# Predictions of a model fitted to DFT (not first-principles results)

| Crystal | Symmetry | Functional | Modulus of elasticity in shear [GPa] |
|---|---|---|---|
| BaMn3S4 | I-42d, No. 122 | ML-r2SCAN+rVV10 | 18.6 |